Properties predicted by machine learning for possibly hypothetical materials (not calculations):

ML-HSE06 predicts that tetragonal SnMg2LaAs (P4/mmm, No. 123) has an estimated band gap of 0.00 eV.
ML-r2SCAN+rVV10 predicts that the monoclinic Ba2LiCu6 (111) surface (C2/m, No. 12) has a work function of 2.53 eV.
ML-r²SCAN predicts that tetragonal praseodymium stannate (P4_22_12, No. 94) has an effective mass of holes of 7.6 m0.
ML-r2SCAN+rVV10 predicts that amorphous Ta0.5P0.31Si0.19O2.41 (remark: a learned potential made the glass) has a Young's modulus of elasticity of 72 GPa.
ML-r2SCAN+U gives rhombohedral MoFeO3 (R-3, No. 148) an estimated band gap of 1.58 eV.
ML-r2SCAN+rVV10 predicts that the copper (111)/beryllium oxide (11−20) interface (remark: this method failed a lab check) has a work of separation (WoS) of 0.64 J m⁻².
an ML model of a dielectric-dependent hybrid + SOC predicts that β-In0.25Ga1.75O3/β-Al0.75Ga1.25O3 on β-In0.25Ga1.75O3(−201) (remark: this method failed a lab check) has a VBO (first layer relative to the second layer) of 0.14 eV.
ML-r2SCAN+rVV10 predicts that orthorhombic AlGaAsP (Pmm2, No. 25) has a formation energy of -0.56 eV per atom.
ML-r²SCAN gives triclinic TiCrSrO6 (P-1, No. 2) (remark: without LO-TO splitting) a maximum zone-center phonon frequency (no LO-TO splitting) of 902 cm^-1.
ML-r2SCAN+rVV10 predicts that amorphous Hf0.44Ti0.36W0.2O2.2 (remark: a learned potential made the glass) has a ΔEf of -3.20 eV per atom.
ML-r²SCAN gives the rhombohedral Pd2Ni2Cu2Ca3 (0001) surface (R-3m, No. 166) a work function of 2.56 eV.
ML-r²SCAN gives monoclinic Sc2YNdO6 (P2_1/m, No. 11) an effective mass of holes of 1.87 m0.
ML-r2SCAN with HSE06 band edges gives Zr incorporated on the La sublattice in hexagonal AlZnLa3S7 (P6_3, No. 173) (remark: further charges may be stable) a (1+/0) donor level above the valence band of 2.30 eV.
an ML model of a learned potential predicts that amorphous As0.65Te0.35 has a volumetric mass density of 5.14 g cm⁻³.
ML-r2SCAN+rVV10 gives triclinic TiTa2SbTe7 (P1, No. 1) a formation energy of -0.44 eV per atom.
ML-r2SCAN+rVV10 predicts that titanium nitride (100) (Fm-3m) on top of indium phosphide (110) (F-43m) (remark: this method failed a lab check) has a work of interfacial separation of 0.80 J m⁻².
ML-r2SCAN+rVV10 gives the nickel monoaluminide (110)/B-terminated zirconium diboride (0001) interface (remark: this method failed a lab check) a work of separation (WoS) of 4.21 J m⁻².
ML-r²SCAN predicts that rhombohedral WZn2CaO6 (R3, No. 146) (at 300 K) has a phonon thermal conductivity of the isotopically pure crystal of 1.97 W/m·K.
ML-r²SCAN gives the (10-12) surface of EuZn3 (P63/mmc) a γ_surf of 0.90 J m⁻².
ML-r²SCAN predicts that orthorhombic Ru2Al14Sc5Y (Cmcm, No. 63) has a bulk modulus B0 of 102 GPa.
ML-HSE06 gives cubic AuPt4ZrTm9S (F-43m, No. 216) (remark: 4f levels left out) an estimated band gap of 0.00 eV.
ML-DD-RSH-CAM with spin-orbit coupling gives tetragonal MoZnTeSe6 (P-42_1m, No. 113) an estimated band gap of 1.52 eV.
ML-r²SCAN predicts that monoclinic MoRb2O2S2 (C2/c, No. 15) (at 300 K) has a phonon thermal conductivity of the isotopically pure crystal of 0.83 W/m·K.
ML-r2SCAN+rVV10 gives bilayer Pd2CsSe3 (remark: this method failed a lab check) an interlayer separation energy of 0.365 J m⁻².